Estimated by a model fitted to DFT

{"compound": "HfSi(210) (FeB structure) with a Pt(001) overlayer", "method": "ML-r²SCAN+rVV10", "remark": "this method has passed no lab check, and failed one on pairs that react", "work of separation [J/m²]": 4.86}
{"compound": "FePt(100)/GaP(100) stack", "method": "ML-r²SCAN+rVV10", "remark": "this method failed a lab check: work of separation", "work of separation [J/m²]": 2.71}
{"compound": "YNi2(100)/Zr(10-10) stack", "method": "ML-r²SCAN+rVV10", "work of separation [J/m²]": 3.51}
{"compound": "HfSiS(001)/InSe(0001) (P6_3/mmc) stack", "method": "ML-r²SCAN+rVV10", "remark": "this method failed a lab check: work of separation", "work of separation [J/m²]": 0.29}